Rough figures, taken from calculations and perturbed at random.

The approximate r²SCAN number for the lowest energy found relative to the nearest pair (charge 0, 3.61 Å apart) of a fluorine–gallium defect pair (F_{O}–Ga_{Zr}) in baddeleyite (zirconium dioxide) is about 0.5 eV.
Property: lowest energy found relative to the nearest pair (charge -2, 4.47 Å apart); system: N on O's site next to Y on Zr's site in monoclinic ZrO2 (P21/c); approximate r²SCAN value: -0.13 eV.
The value we adopt for the approximate r²SCAN lowest energy found relative to the nearest pair (charge +2, 4.51 Å apart) of a fluorine–germanium defect pair (F_{O}–Ge_{Y}) in cubic yttria (Ia-3) is 0.67 eV.
For an indium–oxygen defect pair (In_{Ga}–O_{N}) in alpha-gallium(III) nitride, we find the approximate r²SCAN lowest energy found relative to the nearest pair (charge +1, 4.54 Å apart) to be about 0.25 eV.
For B on Ga's site next to In on Ga's site in wurtzite GaN (P63mc), the lowest energy found relative to the nearest pair (charge 0, 4.5 Å apart) expected from approximate r²SCAN is 0.1 eV.
Applied to Mg on C's site next to S on C's site in C (Fd-3m), approximate r²SCAN gives the lowest energy found relative to the nearest pair (charge 0, 3.56 Å apart) as 3.43 eV.
The approximate r²SCAN number for the lowest energy found relative to the nearest pair (charge -1, 5.68 Å apart) of a boron–silicon defect pair (B_{Ge}–Si_{Ge}) in diamond-cubic germanium (Fd-3m) is about 0.04 eV.
